This document contains no calculations or measurements, only machine-learned estimates of what each named method would give. Some random noise has been added.

Within ML-predicted r2SCAN+rVV10, the work of separation after relaxation for the In(101)/cubic perovskite-type SrMoO3(110) junction incorporating B at an areal density of 7.2 nm^-2 (remark: this method has passed no lab check, and failed one on pairs that react) comes to about 1.4 J/m².
We consider the Sn(100)/HfGeO4(001) (scheelite structure) boundary decorated with 0.80 ML of S (remark: not checked against measurements), for which the ML-predicted r2SCAN work of separation after relaxation is 0.0 J/m².
If ML-predicted r2SCAN+rVV10 is used for NiAl(110) on SrO-ended cubic perovskite-type SrTiO3(001) with 8.8 atoms/nm² of O where the two meet (remark: this method failed a lab check: a work of adhesion's change between two substrates), the resulting relaxed film-substrate work of separation is 2.17 J/m².
Applied to Ag(111) bonded to Ti-ended Mn5Si3-type Ti5Si3(0001) with an amount of O equivalent to 0.86 ML in between (remark: not checked against measurements), ML-predicted r2SCAN gives the film-substrate work of separation (including relaxation, with the impurity remaining on the surface where it is more stable) as 0.5 J/m2.
